Rough figures, taken from calculations and perturbed at random

Compound & Space group & System & Theory & Remark & Result \\
\hline
Si2N2O & Cmc21 & S migration by the interstitial mechanism, orthorhombic, charge -2 & approximate r²SCAN & - & E$_{mig}$ along [0 0 1] 0.98 eV \\
gallium(III) phosphide & - & K interstitial migration, +1 charge state & approximate HSE & - & energy barrier for three-dimensional migration 0.98 eV \\
zinc telluride & - & V$_\text{Zn}$-mediated In$_\text{Zn}$ diffusion, -1 charge state & approximate r²SCAN & - & energy barrier for three-dimensional migration 2.15 eV \\
zinc-blende boron nitride & - & S interstitial migration, neutral & approximate r²SCAN & - & energy barrier for three-dimensional migration 4.68 eV \\
ZrSiO4 & I41/amd & Li migration by the interstitial mechanism, zircon-type, charge +1 & approximate HSE & - & E$_{mig}$ along [0 0 1] 0.29 eV \\
rhombohedral lithium tantalate & - & Br interstitial migration, -1 charge state & approximate r²SCAN & In r2SCAN another form that isn't compact lies up to 0.5 eV below the one that the barrier counts from; The lowest form's or the saddle's largest moves, in the smaller cell and then in HSE06, add up to over 0.8 Å, so HSE06's value is less sure & energy barrier for three-dimensional migration 1.25 eV \\
monoclinic hafnia & - & Pd interstitial migration, neutral & approximate HSE & - & migration barrier in the (1 0 0) plane 2.53 eV \\
β-silicon nitride & - & Hf interstitial migration, +2 charge state, unpaired electrons: 2 & approximate HSE & - & E$_{mig}$ along [0 0 1] 0.29 eV \\